Formula & Theory & Remark & Work of separation [J/m²] \\
\hline
bilayer FeS & ML-r2SCAN+rVV10 & this method failed a lab check & 0.329 \\
bilayer Zn2In2S5 & ML-r2SCAN+rVV10 & this method failed a lab check & 0.521 \\
Y2TiI2 bilayer & ML-r2SCAN+rVV10 & this method failed a lab check & 0.262 \\
IrI3 bilayer & ML-r2SCAN+rVV10 & this method failed a lab check & 0.251 \\
NaTaBr6 bilayer & ML-r2SCAN+rVV10 & this method failed a lab check & 0.223 \\
Bi2Te2Se bilayer & ML-r2SCAN+rVV10 & this method failed a lab check & 0.294 \\
bilayer Cu2Te5 & ML-r2SCAN+rVV10 & this method failed a lab check & 0.440 \\
RhI2 bilayer & ML-r2SCAN+rVV10 & this method failed a lab check & 0.273 \\
NiS2 bilayer & ML-r2SCAN+rVV10 & this method failed a lab check & 0.448 \\
bilayer HfTeSe4 & ML-r2SCAN+rVV10 & this method failed a lab check & 0.276 \\
bilayer PuSe3 & ML-r2SCAN+rVV10 & this method failed a lab check & 0.347 \\
GeS2 bilayer & ML-r2SCAN+rVV10 & this method failed a lab check & 0.243 \\
PbO bilayer & ML-r2SCAN+rVV10 & this method failed a lab check & 0.352 \\
YMnI bilayer & ML-r2SCAN+rVV10 & this method failed a lab check & 0.269 \\
NiHTe3 bilayer & ML-r2SCAN+rVV10 & this method failed a lab check & 0.420 \\
NbFeTe3 bilayer & ML-r2SCAN+rVV10 & this method failed a lab check & 0.336 \\
CrTe3 bilayer & ML-r2SCAN+rVV10 & this method failed a lab check & 0.417 \\
bilayer RhBr3 & ML-r2SCAN+rVV10 & this method failed a lab check & 0.227 \\
GeTeSe bilayer & ML-r2SCAN+rVV10 & this method failed a lab check & 0.286 \\
TaNi2Se3 bilayer & ML-r2SCAN+rVV10 & this method failed a lab check & 0.343 \\
HfOS bilayer & ML-r2SCAN+rVV10 & this method failed a lab check & 0.374 \\
bilayer As2S3 & ML-r2SCAN+rVV10 & this method failed a lab check & 0.261 \\
ZrSI2 bilayer & ML-r2SCAN+rVV10 & this method failed a lab check & 0.217 \\
bilayer PdCdTeO6 & ML-r2SCAN+rVV10 & this method failed a lab check & 0.459 \\